Im-3m Ra(110) on P42/mnm ZnSb2O6(001) / ML-r2SCAN+rVV10 with HSE06 band edges (remark: this method failed a lab check) / barrier height Φ_Bn -0.3 eV
amorphous Ge42Se58 / ML-r2SCAN+D3 (remark: a learned potential made the glass) / formation energy per atom (ΔE_f) -0.2 eV/atom
film of crystalline Ti3Pt on hafnium oxide, interfacial oxygen 2 nm⁻² / ML-r²SCAN (remark: a learned potential made the glass; this method failed a lab check) / effective metal work function 3.7 eV
SrIrGa2 (Pmmn, No. 59), (001) face / ML-r²SCAN / electron work function 2.3 eV